tetragonal SrSbSi3 (I4mm), (100) facet by ML-r2SCAN meta-GGA => E_ads(H) from r2SCAN -0.30 eV
monoclinic Sr7Pb2V2N6 (C2/m), (001) facet by an ML model of the study of adsorption in HSE06 (starting from r2SCAN's structures) => ΔE_H* (HSE06) -0.61 eV
monoclinic Zr15Cu4Te4Pd5 (C2/m), (010) facet by ML-RPBE => RPBE ΔE_ads(*H) -0.88 eV
orthorhombic Rb8Na2Np3Ru3O24 (Pmmm), (100) facet by ML-r2SCAN meta-GGA => E_ads(H) from r2SCAN -1.88 eV
monoclinic ordered Hg0.25Zn0.75Sb0.5P1.5 (P21), (001) facet by ML-r2SCAN meta-GGA => E_ads(S) from r2SCAN -0.18 eV
cubic MoRu3 (Pm-3m), (221) facet by ML-RPBE => E_ads of CH3 (RPBE) 0.46 eV
tetragonal Ir2RhSi (I4/mcm), (312) facet by ML-r2SCAN meta-GGA => COOH adsorption energy (r2SCAN) -1.65 eV
tetragonal ordered Cd0.5Zn0.5Te (P-4m2), (112) facet by ML-r2SCAN meta-GGA => E_ads(H) from r2SCAN 1.51 eV
tetragonal Sc2Hf5NbN8 (I4/mmm), (001) facet by ML-r2SCAN meta-GGA => E_ads(H) from r2SCAN -0.41 eV
Dy3CuNi13Ge5 (Amm2), (010) surface by ML-r2SCAN meta-GGA => E_ads(H) from r2SCAN -0.97 eV
LaY4Al2 (R-3m), (01-12) surface by ML-RPBE => RPBE ΔE_ads(*H) -0.92 eV
trigonal BaThPd2P2 (P-3m1), (0001) facet by ML-RPBE => RPBE ΔE_ads(*H) -0.32 eV
rhombohedral ScPd4Ga3 (R-3m), (0001) facet by an ML model of the study of adsorption in HSE06+D4 (starting from r2SCAN's structures) => E_ads of CO (HSE06+D4) -0.90 eV
tetragonal GdOs4In4Sb2 (I-42m), (112) facet by ML-RPBE => RPBE ΔE_ads(*O) -0.61 eV
monoclinic Sc17Ti18N36 (C2/m), (001) facet by ML-r2SCAN meta-GGA => E_ads(H) from r2SCAN -0.41 eV
trigonal InAgV2 (P-3m1), (10-10) facet by ML-RPBE => RPBE ΔE_ads(*H) -0.32 eV